Surrogate-model predictions

m-HfO2, (Be_i–N_i) defect complex / estimated hybrid DFT (HSE06) / pairing energy for Be_i^0 + N_i^3- ⇌ (Be_i-N_i)^3- (positive means attraction) 0.63 eV